| Crystal | Space group | Case | Method | Remark | Result |
|---|---|---|---|---|---|
| K2Zn3F8 (110) surface | C2/m, No. 12 | - | ML-r²SCAN | - | ionization energy 6.98 eV |
| ScSnSbS5 | Pnma | (010) surface, from the bulk band edges | ML-HSE06 | - | ionization energy 6.02 eV |
| Rh3Pd4As10P4 | P21/c | neutral As vacancy, As-rich | ML-r²SCAN | - | formation energy 1.99 eV |
| FrLiCdO2 (001) surface | C2/m, No. 12 | - | ML-r²SCAN | - | surface energy 0.29 J/m2 |
| AgAlP2S6 | Fdd2, No. 43 | Y_S | ML-r²SCAN with HSE06 band edges | further charges may be stable | transition level above valence band (0/-1) 1.90 eV |
| ML SnO/NbN (100) | - | - | ML-r²SCAN+rVV10 | - | unrelaxed work of separation 1.16 J/m² |
| alpha-tantalum metal | - | dilute Mn dopant | ML-r²SCAN | - | heat of solution from its element 0.27 eV |
| solid solution of indium in titanium at a temperature of 900 K | - | - | ML-r²SCAN | - | free energy of segregation to grain boundaries -0.23 eV |
| La0.47W0.37Si0.16O2.13 glass | - | - | ML-r²SCAN+rVV10 | a learned potential made the glass | formation energy -3.05 eV/atom |
| RbNbSe3 | Cmc21 | (100) surface | ML-r²SCAN+rVV10 | - | surface energy 0.24 J/m2 |
| magnesium oxynitride glass (N/(N+O) = 0.71) | - | - | ML-r²SCAN | a learned potential made the glass | static dielectric constant 11.7 |
| Zn3CaF8 | Cm, No. 8 | - | ML-HSE06 | - | estimated band gap 6.52 eV |
| film of Pd (001) on TiO2-terminated BaTiO3 (001) (cubic perovskite structure) | - | - | ML-r²SCAN+rVV10 with HSE06 band edges | - | electron barrier 0.46 eV |
| YRuIr2Sb2 | Imma | - | ML-r²SCAN | - | plasma frequency 2.96 eV |
| ordered Ga0.75Al0.25N | P3m1, No. 156 | Ga_Al | ML-DD-RSH-CAM | further charges may be stable | transition level above valence band (0/-1) 4.45 eV |
| In0.4375Ga0.5625As–In0.1875Al0.8125As0.125Sb0.875 heterointerface on InP(001) | - | - | ML-HSE06 + spin-orbit coupling | this method failed a lab check | electron barrier from the first layer into the second 0.85 eV |
| NbAu2–Si (110) interface, with segregated Be | - | - | ML-r²SCAN with HSE06 band edges | this method failed a lab check | electron barrier 0.59 eV |
| MnTi2S4 (001) surface | C2/m, No. 12 | - | ML-r²SCAN | - | work function 4.28 eV |
| Ti25N2O10 | Fmmm, No. 69 | - | ML-r²SCAN | - | phonon-limited resistivity at 300 K 74 μΩ cm |
| Zr | P6/mmm | dilute Si solute | ML-r²SCAN | - | heat of solution from its element -0.95 eV |
| CaSc2ZrTeS5 | Cm, No. 8 | - | ML-r²SCAN | - | estimated band gap 0.94 eV |
| Rb4Ga2SeS4 | Cc, No. 9 | - | ML-r²SCAN and r²SCAN+rVV10 | - | static dielectric constant 7.5 |
| MnN2C2 (111) surface | Pnnm, No. 58 | - | ML-r²SCAN | - | ionization energy 4.90 eV |
| NbMo3S20 | P4/mmm, No. 123 | - | ML-r²SCAN | - | formation energy -0.45 eV/atom |